Surrogate-model predictions (not simulated directly):

1. BaMg2As2 (P-3m1), Sn_As: ML-HSE06 (remark: further charges may be stable) charge-state transition level (1+/0) referenced to the VBM 0.22 eV
2. MgCd2BeTe4 (I-4): ML-r2SCAN shear modulus μ 18.0 GPa
3. cubic BaNbO3(111)/rhombohedral NaYS2(0001): ML-r2SCAN+rVV10 with HSE06 band edges (remark: this method failed a lab check) Schottky barrier height for electrons 0.44 eV
4. amorphous La63Si37 oxynitride with 33% N: an ML model of a learned potential mass density (ρ) 5.29 g cm⁻³
5. Sr7Ti3V2Si9O35 (P-6c2): ML-HSE06 estimated VBM–CBM gap 3.09 eV
6. Cr(110)/PtCoO2(11−20) interface: ML-r2SCAN+rVV10 (remark: this method failed a lab check) reversible work per unit area to separate the interface into two free surfaces 3.82 J m-2
7. AlAsSb (Sb content 93.75%)–ZnMgS (Zn content 56.25%) heterointerface on a (001) Al0.0625Ga0.9375Sb substrate: ML-HSE06 + spin-orbit coupling (remark: this method failed a lab check) ΔEv (AlAs0.0625Sb0.9375 relative to Zn0.5625Mg0.4375S) 1.64 eV
8. GaAsP (P content 6.25%)–InAlAs (In content 68.75%) heterointerface on a (001) GaAs substrate: ML-HSE06 + spin-orbit coupling (remark: this method failed a lab check) ΔEv (GaAs0.9375P0.0625 relative to In0.6875Al0.3125As) -0.10 eV